## MgLa–GaSb(001) interface
ML-r2SCAN with HSE06 band edges results
remark: this method failed a lab check
electron barrier: 0.06 eV

## cubic VTc₂Te(100) slab [No. 225]
ML-r2SCAN+rVV10 results
work function: 4.14 eV

## rankinite (Ca₃Si₂O₇)
ML-r2SCAN results
mean lattice thermal conductivity with one isotope of each element at 300 K by the Boltzmann equation in r2SCAN: 1.82 W/(m K)

## Sc3Zn3P2Ir3Pt2 [P4/mmm]
ML-r2SCAN results
resistivity at 300 K: 31.7 μΩ cm

## Hf3MgCd3Se10 [P-43m]
ML-r2SCAN results
electronic permittivity: 7.41

## interface between Co(0001) and Mo-terminated Mo₃Si(001)
ML-r2SCAN+rVV10 results
remark: this method failed a lab check
work of separation: 4.00 J/m²

## WSi₂–AlGaAs₂(110) interface
ML-r2SCAN results
interface energy: 1.97 J/m²

## CuAlTe₂(110) on a K₂Se(110) substrate
ML-r2SCAN+rVV10 with HSE06 band edges results
valence offset (film less substrate): 1.43 eV

## In₀.₅Ga₀.₅As₀.₃₁₂₅P₀.₆₈₇₅–In₀.₂₅Ga₀.₇₅As₀.₈₇₅Sb₀.₁₂₅ heterointerface (substrate: In₀.₂₅Al₀.₇₅As(001))
ML-HSE06 + spin-orbit coupling results
remark: this method failed a lab check
hole barrier from the first layer into the second: -0.46 eV

## tetragonal Ag₂ZnSiSe₄ [No. 82], Mn substituting for Zn (MnZn)
ML-r2SCAN with HSE06 band edges results
remark: further charges may be stable
transition level above valence band (0/-1): 2.19 eV

## monoclinic NaLiFe₂O₆ [No. 12]
ML-r2SCAN results
static dielectric constant: 13.8

## amorphous 84.5HfO₂–12.4ZrO₂–3.1Ta₂O₅ (mol%)
ML-r2SCAN+rVV10 results
remark: a learned potential made the glass
density: 8.97 g/cm³

## monoclinic SiS₂ [No. 14], F substituting for S (FS)
ML-HSE06 results
remark: further charges may be stable
transition level above valence band (+1/0): 2.03 eV

## Ba0.5Sr0.5TiO3/Ba0.5Pb0.5ZrO3 on BaSnO3(001)
an ML model of a dielectric-dependent hybrid + spin-orbit coupling results
remark: this method failed a lab check
hole barrier from the first layer into the second: -0.13 eV

## monoclinic Sr₄Dy₄MoO₁₃ [No. 11]
ML-r2SCAN+U results
remark: without LO-TO splitting
highest zone-center phonon: 765 cm-1

## tetragonal Tl₅InMo₄O₁₆ [No. 88]
ML-r2SCAN results
shear modulus: 13.4 GPa